Estimated by a model fitted to DFT

Q: What does ML-estimated r2SCAN+rVV10 give for a film of TbHg(111) [Pm-3m] on La10Si8O3(10-10) [P6/mmm]?
A: The work per unit area to separate the interface into two free surfaces is 2 J m-2.

Q: What does ML-estimated r2SCAN+rVV10 give for a film of XeF4(10-2) [P21/c] on Ba3In2O6(001) [I4/mmm]?
A: The work per unit area to separate the interface into two free surfaces is 0.74 J m-2.

Q: What does ML-estimated r2SCAN+rVV10 give for a film of Ga2O3(10-11) [R-3c] on SiO2(100) [I-42d]?
A: The work per unit area to separate the interface into two free surfaces is 2.11 J m-2.

Q: What does ML-estimated r2SCAN+rVV10 give for Pm-3m UO3(100) on Pnma SrHfO3(010)?
A: The work per unit area to separate the interface into two free surfaces is 1.54 J m-2.